Approximate values from a learned model for possibly hypothetical materials.

Crystal; Method; Contact potential across the interface [eV]
TiW(100) (Fd-3m) [bcc (100)] on Au(100) (Fm-3m), lattice match 3; ML-r2SCAN+rVV10; -1.34
W2C(010) (Pbcn) on NiS(11-20) (R3m); ML-r2SCAN+rVV10; -0.95
CrB(021) (Cmcm) on YSi2(10-10) (P6/mmm); ML-r2SCAN+rVV10; 0.51
Ta(110) (Im-3m) on LaZn5(0001) (P6/mmm); ML-r2SCAN+rVV10; 0.13